compound, symmetry, functional, remark, result
AlBe on a-HfO2, -, ML-DFT-r2SCAN, a learned potential made the glass; this method failed a lab check, effective work function 3.46 eV
Rh6 Sb4 Sr1, P-6m2, ML-r²SCAN+rVV10, -, shear modulus 57 GPa